{"compound": "amorphous Fe62Si32W6", "method": "ML-r2SCAN meta-GGA", "remark": "a learned potential made the glass; the modulus is about 15% above a fully relaxed glass's", "Young's modulus [GPa]": 170}
{"compound": "non-crystalline 73.3Ta2O5–17.1Nb2O5–9.5HfO2 (mol%)", "method": "ML-r²SCAN+rVV10", "remark": "a learned potential made the glass", "Young's modulus [GPa]": 89}